Machine-learning estimates for possibly hypothetical materials.

Within ML-r²SCAN, RhZrSi$_2$ (space group P2$_1$/m, No. 11) is found to have a smallest intraband plasma frequency of 2.5 eV. In$_7$Pd$_2$Ca (space group I4/mmm, No. 139) was studied in ML-r²SCAN, where its ε$_2$^inter(2 eV) equals 20. Sc6Cu5 (space group C2/m) was studied in ML-r²SCAN, where its SOC-corrected formation energy equals -0.2 eV per atom. TiGa$_2$MgO$_6$ (space group P6$_3$mc, No. 186) was studied in ML-r²SCAN, where its Young modulus equals 224 GPa. Within ML-r²SCAN, ordered Hf$_{0.75}$Ti$_{0.25}$In (space group P4/mmm, No. 123) is found to have a plasmonic figure of merit −ε′/ε″ at 633 nm of 0.0. Ge$_2$AsS (space group R$\bar{3}$m, No. 166) was studied in ML-r²SCAN, where its ε$_2$^inter(5 eV) equals 6.4. AlPdDy (space group Pnma, No. 62) was studied in ML-r²SCAN, where its reflectance dip wavelength equals 484 nm. Within ML-r2SCAN and r2SCAN+rVV10, Zr7ScInS9O7 (space group P-1) is found to have a reflectance R (hν < E$_g$) of 0.19. Within ML-r2SCAN+rVV10, Ni(111) in contact with orthorhombic perovskite-structured YAlO$_3$(010) (remark: this method failed a lab check) is found to have a contact angle (CA) of 99 °. Sn(100) in contact with wurtzite-structured GaN(11$\bar{2}$0) was studied in ML-r2SCAN+rVV10 (remark: this method failed a lab check), where its work of adhesion (capped at twice the metal surface energy) equals 1.1 J m-2. Within ML-r²SCAN, W$_4$PtGa$_3$In$_{12}$La$_{20}$ (space group Cm, No. 8) is found to have a magnetic moment per atom of 0.00 μB/atom. Within ML-r²SCAN, Al$_4$Pd$_3$CaLa$_2$ (space group P$\bar{4}$m2, No. 115) is found to have an ε$_2$^inter(2 eV) of 13. Within ML-HSE06, the P$_\text{Si}$ defect in silicon(IV) oxide (space group P4$_2$/mnm, No. 136) (remark: further charges may be stable) is found to have a donor ionization energy (+/0) of 1.9 eV. the interface of MgS$_{0.9375}$Se$_{0.0625}$ with Al$_{0.1875}$Ga$_{0.8125}$As$_{0.875}$P$_{0.125}$, strained to GaAs (001) was studied in ML-HSE06 with spin–orbit coupling, where its estimated band gap of Al$_{0.1875}$Ga$_{0.8125}$As$_{0.875}$P$_{0.125}$ equals 1.7 eV. Within ML-r2SCAN+U, Cu$_2$GeSiO$_6$ (space group Pmmn, No. 59) is found to have an estimated direct gap E$_g$^dir of 2.6 eV. MgFe4Zn8 (space group I4/mmm) was studied in ML-r²SCAN, where its lightness in the CIE L*a*b* color space equals 79.